Machine-learning estimates, not calculations

Task: estimate the ML-predicted r2SCAN+rVV10 result for cubic ZnGa2O4(110) with a tetragonal Bi2O2Se(103) overlayer.
Answer: work of separation per unit area 1.18 J/m²

Q: What does ML-predicted r2SCAN+rVV10 give for trigonal CaCd2P2(0001) with a L12 VRh3(100) overlayer (remark: this method failed a lab check: work of separation)?
A: The work of separation per unit area is 2.17 J/m².

Q: What does ML-predicted r2SCAN+rVV10 give for orthorhombic Cs2P3(001) with a delafossite PtCoO2(0001) overlayer (remark: this method failed a lab check: work of separation)?
A: The work of separation per unit area is 1.12 J/m².

Task: estimate the ML-predicted r2SCAN+rVV10 result for hexagonal Be(0001) with a δ-NbN(100) overlayer.
Answer: work of separation per unit area 2.12 J/m²

Q: What does ML-predicted r2SCAN+rVV10 give for C2/m CuNbO3(110) on Fm-3m KCl(110)?
A: The work of separation per unit area is 0.63 J/m².

Q: What does ML-predicted r2SCAN+rVV10 give for TiN(001) deposited on NaCl(110) (remark: this method failed a lab check: a work of adhesion's change between two substrates)?
A: The interface separation energy is 0.43 J/m².

Q: What does ML-predicted r2SCAN+rVV10 give for tetragonal Co2B(211) with a hexagonal ScB2(11-20) overlayer?
A: The work of separation per unit area is 4.16 J/m².

Q: What does ML-predicted r2SCAN+rVV10 give for Na(110) deposited on β-gallia-type Ga2O3(010) (remark: this method failed a lab check: a work of adhesion's change between two substrates)?
A: The interface separation energy is 1.93 J/m².

Task: estimate the ML-predicted r2SCAN+rVV10 result for Fm-3m Al(110) on P42/mnm TaO2(100).
Answer: work of separation per unit area 1.52 J/m²

Task: estimate the ML-predicted r2SCAN+rVV10 result for cubic NbRuSb(100) with a cubic MgPd(100) overlayer (remark: this method failed a lab check: work of separation).
Answer: work of separation per unit area 2.7 J/m²

Task: estimate the ML-predicted r2SCAN+rVV10 result for monoclinic BiO2(111) with a B2 TiRe(111) overlayer (remark: this method failed a lab check: work of separation).
Answer: work of separation per unit area 6.83 J/m²

Task: estimate the ML-predicted r2SCAN+rVV10 result for cubic AuZn(110) with a bcc Mo(111) overlayer.
Answer: work of separation per unit area 3.46 J/m²

Task: estimate the ML-predicted r2SCAN+rVV10 result for layered LiNbO2(0001) with an orthorhombic V6Si5(010) overlayer (remark: this method failed a lab check: work of separation).
Answer: work of separation per unit area 0.86 J/m²

Task: estimate the ML-predicted r2SCAN+rVV10 result for orthorhombic LiC(011) with a bcc Mo(100) overlayer (remark: this method failed a lab check: work of separation).
Answer: work of separation per unit area 2.36 J/m²

Task: estimate the ML-predicted r2SCAN+rVV10 result for spinel MgSc2S4(110) with a fcc Pt(110) overlayer (remark: this method failed a lab check: work of separation).
Answer: work of separation per unit area 2.21 J/m²

Task: estimate the ML-predicted r2SCAN+rVV10 result for orthorhombic LaInO3(001) with an orthorhombic SrNbO3(010) overlayer (remark: this method failed a lab check: work of separation).
Answer: work of separation per unit area 2.46 J/m²

Q: What does ML-predicted r2SCAN+rVV10 give for cubic AgCl(100) with a rhombohedral LiCoO2(10-14) overlayer?
A: The work of separation per unit area is 0.77 J/m².

Q: What does ML-predicted r2SCAN+rVV10 give for hexagonal BaAgSb(10-10) with a rhombohedral GaF3(10-14) overlayer?
A: The work of separation per unit area is 0.89 J/m².

Task: estimate the ML-predicted r2SCAN+rVV10 result for kesterite Cu2ZnGeTe4(001) with a cubic TiNiSn(100) overlayer.
Answer: work of separation per unit area 2.54 J/m²

Task: estimate the ML-predicted r2SCAN+rVV10 result for trigonal SnSe2(0001) with an orthorhombic Sr2PdO3(001) overlayer.
Answer: work of separation per unit area 0.53 J/m²

Task: estimate the ML-predicted r2SCAN+rVV10 result for hexagonal Mg(0001) with a cubic LaRu2(111) overlayer.
Answer: work of separation per unit area 1.63 J/m²

Q: What does ML-predicted r2SCAN+rVV10 give for tetragonal Rb2HgO2(001) with a cubic CoAl(100) overlayer (remark: this method failed a lab check: work of separation)?
A: The work of separation per unit area is 0.29 J/m².

Q: What does ML-predicted r2SCAN+rVV10 give for tetragonal CuInSe2(110) with a half-Heusler LiAlGe(110) overlayer?
A: The work of separation per unit area is 1.53 J/m².

Task: estimate the ML-predicted r2SCAN+rVV10 result for P63/mcm Sc5Si3(0001) on P-3m1 Ge2As2Te5(0001) (remark: this method failed a lab check: work of separation).
Answer: work of separation per unit area 2.44 J/m²